Surrogate-model predictions

crystal & method & remark & work of separation [J/m²] \\
\hline
I41/amd Mg2NF(101) on F-43m AlAs(110) & ML-r2SCAN+rVV10 & - & 1.42 \\
hexagonal PtSb(10$\bar{1}$0) grown on cubic zinc selenide (110) & ML-r2SCAN+rVV10 & this method failed a lab check: work of separation & 0.6 \\
hexagonal holmium(0001) grown on tetragonal strontium disulfide (001) & ML-r2SCAN+rVV10 & this method failed a lab check: work of separation & 3 \\
L12 PaIr$_{3}$(100) grown on cubic SiGe(110) & ML-r2SCAN+rVV10 & this method failed a lab check: work of separation & 4.85 \\
hexagonal tungsten disulfide (0001) grown on cubic potassium bromide (100) & ML-r2SCAN+rVV10 & - & 0.22 \\
cubic Ba$_{3}$SnO(111) grown on fluorite-type PtIn$_{2}$(111) & ML-r2SCAN+rVV10 & - & 1.59 \\
P4/mbm V3B2(100) on P2/c LuTaO4(010) & ML-r2SCAN+rVV10 & this method failed a lab check: work of separation & 1.52 \\
Pm-3n Nb3Au(100) on I4/mmm TiAl3(112) & ML-r2SCAN+rVV10 & - & 4.04 \\
C15 PrPt$_{2}$(110) grown on hexagonal magnesium(0001) & ML-r2SCAN+rVV10 & - & 2.5 \\
cubic indium antimonide (100) grown on tetragonal praseodymium oxychloride (001) & ML-r2SCAN+rVV10 & - & 0.21 \\
orthorhombic phosphorus pentoxide (100) grown on Nowotny–Juza lithium zinc phosphide (110) & ML-r2SCAN+rVV10 & - & 0.47 \\
tetragonal KInTe$_{2}$(211) grown on NaCl-type sodium iodide (100) & ML-r2SCAN+rVV10 & - & 0.21 \\